Machine-learning estimates, not calculations

Crystal  Case  Functional  Remark  Transition level below conduction band (-2/-3) [eV]
polar orthorhombic HfO2  first-neighbour pair formed by one Ta atom in place of a host Hf atom and the Ti_Hf substitutional defect  estimated HSE06  shallow levels aren't counted  0.65